Learned estimates of DFT results (not first-principles results).

Task: estimate the ML-r²SCAN+rVV10 with HSE06 band edges result for an orthorhombic Y$_3$Ge$_4$ (001)/rhombohedral AlF$_3$ (0001) stack (remark: this method failed a lab check).
Answer: Schottky barrier Φ$_n$ 2.55 eV

Task: estimate the ML-r²SCAN+rVV10 with HSE06 band edges result for Fd-3m YPt2(100) on Immm K2PtS2(011), fit 2 (remark: this method failed a lab check).
Answer: Schottky barrier Φ$_n$ 0.53 eV

Q: What does ML-r²SCAN+rVV10 with HSE06 band edges give for a body-centered cubic Li (100)/monoclinic YTaO$_4$ (010) stack (remark: this method failed a lab check)?
A: The Schottky barrier Φ$_n$ is 0.47 eV.

Q: What does ML-r²SCAN+rVV10 with HSE06 band edges give for a CaF2-type NiSi$_2$ (110)/orthorhombic AlGaN$_2$ (110) [wurtzite (10-10)] stack, coincidence cell 3 (remark: this method failed a lab check)?
A: The Schottky barrier Φ$_n$ is 1.53 eV.

Task: estimate the ML-r²SCAN+rVV10 with HSE06 band edges result for a cubic YP (100)/HfO$_2$ (010) [Pbca] stack (remark: this method failed a lab check).
Answer: Schottky barrier Φ$_n$ 1.86 eV

Task: estimate the ML-r²SCAN+rVV10 with HSE06 band edges result for a face-centered cubic Pb (110)/chalcopyrite CaGeN$_2$ (110) stack (remark: this method failed a lab check).
Answer: Schottky barrier Φ$_n$ 2.31 eV

Q: What does ML-r²SCAN+rVV10 with HSE06 band edges give for a rhombohedral PtTe (0001)/cubic CaO (100) stack, coincidence cell 2 (remark: this method failed a lab check)?
A: The Schottky barrier Φ$_n$ is 4.20 eV.

Q: What does ML-r²SCAN+rVV10 with HSE06 band edges give for a cubic CoSi (100)/rhombohedral Bi$_2$Te$_3$ (0001) stack (remark: this method failed a lab check)?
A: The Schottky barrier Φ$_n$ is -0.70 eV.

Task: estimate the ML-r²SCAN+rVV10 with HSE06 band edges result for a cubic CoSi (110)/cubic CaF$_2$ (110) stack, coincidence cell 2 (remark: this method failed a lab check).
Answer: Schottky barrier Φ$_n$ 3.56 eV

Task: estimate the ML-r²SCAN+rVV10 with HSE06 band edges result for a C49 HfGe$_2$ (010)/tetragonal BaTe$_2$ (101) stack (remark: this method failed a lab check).
Answer: Schottky barrier Φ$_n$ 0.79 eV

Task: estimate the ML-r²SCAN+rVV10 with HSE06 band edges result for a L12 TmIn$_3$ (100)/orthorhombic Bi$_2$TeO$_5$ (100) stack (remark: this method failed a lab check; 4f levels left out).
Answer: Schottky barrier Φ$_n$ 0.40 eV

Task: estimate the ML-r²SCAN+rVV10 with HSE06 band edges result for a cubic CoSi$_2$ (110)/β-Mg$_2$Si (110) stack, coincidence cell 2 (remark: this method failed a lab check).
Answer: Schottky barrier Φ$_n$ 0.05 eV

Task: estimate the ML-r²SCAN+rVV10 with HSE06 band edges result for a hexagonal Zr (0001)/orthorhombic Sr$_2$Nb$_2$O$_7$ (010) stack (remark: this method failed a lab check).
Answer: Schottky barrier Φ$_n$ -0.02 eV

Q: What does ML-r²SCAN+rVV10 with HSE06 band edges give for a CuAu-type NbIr (110)/tetragonal WO$_3$ (001) stack (remark: this method failed a lab check)?
A: The Schottky barrier Φ$_n$ is -0.90 eV.

Q: What does ML-r²SCAN+rVV10 with HSE06 band edges give for a face-centered cubic Pd (100)/TiO$_2$ (101) [I4$_1$/amd] stack (remark: this method failed a lab check)?
A: The Schottky barrier Φ$_n$ is 0.32 eV.

Q: What does ML-r²SCAN+rVV10 with HSE06 band edges give for a tetragonal TiAl$_3$ (112)/monoclinic XeF$_4$ (100) stack (remark: this method failed a lab check)?
A: The Schottky barrier Φ$_n$ is 1.38 eV.

Q: What does ML-r²SCAN+rVV10 with HSE06 band edges give for I4/mmm Pt2Si(101) on F-43m SiC(110) (remark: this method failed a lab check)?
A: The Schottky barrier Φ$_n$ is 0.77 eV.

Q: What does ML-r²SCAN+rVV10 with HSE06 band edges give for a monoclinic Ni$_3$Sn$_4$ (100)/tetragonal Sr$_4$As$_2$O (001) stack (remark: this method failed a lab check)?
A: The Schottky barrier Φ$_n$ is 0.69 eV.

Task: estimate the ML-r²SCAN+rVV10 with HSE06 band edges result for a tetragonal MoSi$_2$ (101)/orthorhombic GeAsSe (001) stack (remark: this method failed a lab check).
Answer: Schottky barrier Φ$_n$ 0.93 eV

Q: What does ML-r²SCAN+rVV10 with HSE06 band edges give for P6/mmm NdGa2(0001) on P63mc InN(10-10) (remark: this method failed a lab check; 4f levels left out)?
A: The Schottky barrier Φ$_n$ is -0.89 eV.

Q: What does ML-r²SCAN+rVV10 with HSE06 band edges give for a B2 NdHg (111)/SrHg$_2$As$_2$ (0001) [P-3m1] stack (remark: this method failed a lab check; 4f levels left out)?
A: The Schottky barrier Φ$_n$ is -0.23 eV.

Q: What does ML-r²SCAN+rVV10 with HSE06 band edges give for a cubic RuAl (111)/orthorhombic AlInN$_2$ (100) [wurtzite (11-20)] stack (remark: this method failed a lab check)?
A: The Schottky barrier Φ$_n$ is 0.78 eV.

Task: estimate the ML-r²SCAN+rVV10 with HSE06 band edges result for an orthorhombic FeAl$_3$Si$_2$ (001)/trigonal Te (10-10) stack (remark: this method failed a lab check).
Answer: Schottky barrier Φ$_n$ 0.32 eV

Q: What does ML-r²SCAN+rVV10 with HSE06 band edges give for a monoclinic Ni$_3$Sn$_4$ (20-1)/chalcopyrite MgGeP$_2$ (001) stack (remark: this method failed a lab check)?
A: The Schottky barrier Φ$_n$ is 1.22 eV.

Task: estimate the ML-r²SCAN+rVV10 with HSE06 band edges result for a tetragonal Zr$_2$Ni (110)/hexagonal MoSe$_2$ (0001) stack (remark: this method failed a lab check).
Answer: Schottky barrier Φ$_n$ 0.56 eV

Q: What does ML-r²SCAN+rVV10 with HSE06 band edges give for a B2 HoHg (111)/orthorhombic InS (010) stack, coincidence cell 2 (remark: this method failed a lab check; 4f levels left out)?
A: The Schottky barrier Φ$_n$ is 0.76 eV.

Task: estimate the ML-r²SCAN+rVV10 with HSE06 band edges result for a rhombohedral Bi$_4$Se$_3$ (0001)/triclinic Mg$_2$V$_2$O$_7$ (001) stack (remark: this method failed a lab check).
Answer: Schottky barrier Φ$_n$ 0.59 eV

Q: What does ML-r²SCAN+rVV10 with HSE06 band edges give for an orthorhombic Ni$_2$Si (100)/hexagonal MoS$_2$ (0001) stack (remark: this method failed a lab check)?
A: The Schottky barrier Φ$_n$ is 0.55 eV.

Q: What does ML-r²SCAN+rVV10 with HSE06 band edges give for a full-Heusler Co$_2$FeAl (110)/chalcopyrite AgAlTe$_2$ (103) stack (remark: this method failed a lab check)?
A: The Schottky barrier Φ$_n$ is 1.24 eV.

Task: estimate the ML-r²SCAN+rVV10 with HSE06 band edges result for P-6m2 NbN(10-10) on R-3c Al2O3(11-23), fit 2 (remark: this method failed a lab check).
Answer: Schottky barrier Φ$_n$ 5.34 eV

Q: What does ML-r²SCAN+rVV10 with HSE06 band edges give for a TiSi$_2$ (021) [Cmcm]/hexagonal BN (0001) stack (remark: this method failed a lab check)?
A: The Schottky barrier Φ$_n$ is 3.42 eV.

Task: estimate the ML-r²SCAN+rVV10 with HSE06 band edges result for a cubic LuS (100)/cubic RbHgF$_3$ (110) stack (remark: this method failed a lab check).
Answer: Schottky barrier Φ$_n$ 0.01 eV